Output of a DFT surrogate for real and hypothetical materials (not calculations).

* Si$_{15}$H$_{14}$O$_{2}$Se in No. 2: ML-r2SCAN+rVV10 hole mass 2.29 m_e
* Im-3m Na(111) on Pnma YScO3(100): ML-r2SCAN+rVV10 (remark: this method failed a lab check) work of separation 0.63 J/m²
* gallium-tellurium-selenium-sulfur glass (20 at.% Ga, 24 at.% Te, 11 at.% Se and 45 at.% S): ML-r2SCAN+rVV10 (remark: a learned potential made the glass) formation energy -0.29 eV/atom
* Ga8Se9 in P3m1, (11-20) surface: ML-r2SCAN+rVV10 surface energy 0.84 J/m2
* YBiO3 in Pnma, (100) surface, from the bulk band edges: ML-DFT-HSE06 ionization energy 5.98 eV
* C$_{24}$H$_{18}$Rh$_{2}$I$_{2}$N$_{4}$O$_{3}$ in No. 5: ML-r2SCAN+rVV10 formation energy -0.09 eV/atom
* EuMgH4 in Cmc21: ML-DFT-r2SCAN (remark: without LO-TO splitting) highest zone-center phonon frequency 1435 cm-1
* ordered Zn$_{0.5}$Hg$_{0.5}$Te in No. 160: ML-HSEsol formation energy -0.38 eV/atom
* TaCo$_{9}$In$_{2}$ in No. 123, neutral indium monovacancy, in the indium-rich limit: ML-DFT-r2SCAN formation energy 1.45 eV
* Al$_{7}$BN$_{8}$ in No. 8, substitutional magnesium impurity at the aluminum site, at the allowed chemical potentials that minimize its formation energy: ML-r2SCAN with HSE06 band edges (remark: further charges may be stable) formation energy with Fermi level in mid gap 0.51 eV
* ordered ZnTe$_{0.75}$Se$_{0.25}$ in No. 215, substitutional nitrogen impurity at the tellurium site: ML-DFT-HSE06 (remark: further charges may be stable) transition level above valence band (0/-1) 0.08 eV
* Na$_{2}$CuAsSe$_{2}$S$_{2}$ in No. 5: ML-DFT-r2SCAN formation energy -0.64 eV/atom
* Zn$_{2}$VN$_{3}$ in No. 36, substitutional aluminum impurity at the zinc site: ML-r2SCAN with HSE06 band edges (remark: further charges may be stable) transition level above valence band (+1/0) 2.26 eV
* Si$_{30.8}$Y$_{5.4}$O$_{51.6}$N$_{12.1}$ glass: an ML model of a learned potential density 2.84 g/cm³
* Ti$_{2}$In$_{16}$Bi$_{9}$O$_{4}$ in No. 140: ML-r2SCAN+rVV10 formation energy -0.47 eV/atom
* CeThO$_{4}$ in No. 123, thorium vacancy hopping, ion charge: 3, path: the easiest: ML-r2SCAN on a learned potential's paths migration barrier 3.05 eV
* AgSnCl$_{5}$ in No. 15: ML-DFT-r2SCAN hole mass 3.9 m_e
* BaLa2AlO4N in I4/mcm: ML-DFT-HSE06 predicted band gap 2.91 eV
* La$_{2}$Ge$_{8}$Se$_{7}$S$_{5}$ in No. 225, (221) face: ML-DFT-r2SCAN ionization energy 5.06 eV
* BaSrIn$_{2}$Si$_{2}$Ag$_{2}$Ir$_{2}$ in No. 87: ML-DFT-r2SCAN predicted band gap 0.00 eV
* cubic ZnSe(100) on top of orthorhombic BaB$_{2}$Se$_{6}$(001): ML-r2SCAN+rVV10 (remark: this method failed a lab check) work of separation 0.33 J/m²
* glassy iron-zirconium-silicon (67 at.% Fe, 29 at.% Zr and 4 at.% Si): ML-DFT-r2SCAN (remark: a learned potential made the glass) density 7.19 g/cm³
* KCaIBr2 in Cmcm, (001) surface: ML-r2SCAN+rVV10 surface energy 0.26 J/m2
* PdAu in No. 123, (101) face: ML-RPBE adsorption energy of CH3 by RPBE 1.14 eV
* BaCr$_{2}$ReO$_{6}$ in No. 182: ML-r2SCAN+U and HSE06 static dielectric constant 11.0
* YRh$_{2}$Ge$_{2}$ in No. 129, (112) face: ML-RPBE adsorption energy of CO by RPBE -1.56 eV
* NiMnSe2 in P-4m2: ML-r2SCAN+rVV10 bulk modulus 34.7 GPa
* Li$_{2}$AgNbTe$_{4}$ in No. 10: ML-DFT-HSE06 predicted band gap 0.00 eV
* Si$_{0.104}$C$_{0.896}$:H glass (23 at.% H, 2.372 g/cc): ML-r2SCAN+rVV10 (remark: a learned potential made the glass) formation energy 0.37 eV/atom
* Y$_{12}$Mn$_{3}$Al$_{4}$FeS$_{28}$ in No. 2, absolute temperature 300 K: ML-DFT-r2SCAN isotopically pure lattice thermal conductivity 1.41 W/(m K)
* corundum-type Cr$_{2}$O$_{3}$(01$\bar{1}$2)/4H SiC(10$\bar{1}$0): ML-r2SCAN+rVV10 with HSE06 band edges valence offset (film less substrate) -1.46 eV
* Sr$_{2}$CaMoO$_{6}$ in No. 225: ML-DFT-r2SCAN bulk modulus 126 GPa